| compound | space group | theory | formation energy [eV per atom] |
|---|---|---|---|
| CdAl2O4 | #82 | ML-HSE06+D3 | -2.59 |